Machine-learning estimates, not calculations

{"formula": "hcp Ru", "case": "B_Ru–V_Ru complex", "xc": "ML-r2SCAN", "migration barrier [eV]": 1.59}
{"formula": "Al2O3", "sg": "C2/m", "case": "K migration by the vacancy mechanism, θ-phase, on Al's site, paired with a vacancy of Al, charge -5", "xc": "estimated r2SCAN", "activation energy for migration [eV]": 2.84}